Ba5La10In4Sn9 in I4/mcm by ML-r2SCAN+rVV10 => bulk modulus 42.8 GPa
BiCr3(BO3)4 in R32 by ML-r2SCAN+U => bulk modulus 189 GPa
MgAg2Bi2 in C2/m by ML-DFT (r2SCAN) => bulk modulus 53 GPa
Ca6In3AgPdAu3 in P2/m by ML-DFT (r2SCAN) => bulk modulus 50.2 GPa
Mn5Pd2 in Immm by ML-DFT (r2SCAN) => bulk modulus 110 GPa
La5Zn2Al in P1 by ML-DFT (r2SCAN) => bulk modulus 36.8 GPa
Pt5GaP in P4/mmm by ML-DFT (r2SCAN) => bulk modulus 236 GPa
NbO(PO4) in Cmc21 by ML-DFT (r2SCAN) => bulk modulus 94 GPa
Y8As3PSe4 in R-3m by ML-DFT (r2SCAN) => bulk modulus 83 GPa
FeGe2O6 in P42/mnm by ML-r2SCAN+U => bulk modulus 235 GPa
Ba3Ta6V4As2O33 in R-3m by ML-DFT (r2SCAN) => bulk modulus 95 GPa
MgPS3F in R-3 by ML-r2SCAN+rVV10 => bulk modulus 26.7 GPa
Ra2PtO3 in Immm by ML-DFT (r2SCAN) => bulk modulus 96 GPa
Sc2NbN3 in Pnma by ML-DFT (r2SCAN) => bulk modulus 254 GPa
AgRhF5 in C2/c by ML-DFT (r2SCAN) => bulk modulus 34.6 GPa
RbLa2Au4 in I4/mmm by ML-DFT (r2SCAN) => bulk modulus 42.0 GPa
K7Cr12Te24Au in P21 by ML-r2SCAN+rVV10 => bulk modulus 29.8 GPa
Mg11Pd4Ga9 in Cmmm by ML-DFT (r2SCAN) => bulk modulus 69 GPa
BaZn2Si2 in I4/mmm by ML-DFT (r2SCAN) => bulk modulus 67 GPa
Hf2Mg3TiO9 in Pm by ML-DFT (r2SCAN) => bulk modulus 168 GPa
Zr5In3Ga2Se10 in Cm by ML-DFT (r2SCAN) => bulk modulus 36.0 GPa
KWO2 in C2/c by ML-r2SCAN+U => bulk modulus 88 GPa
Ba10Zn3InAs12 in Pbam by ML-r2SCAN+rVV10 => bulk modulus 43.2 GPa
BiAu3S6 in Pnma by ML-r2SCAN+rVV10 => bulk modulus 36.1 GPa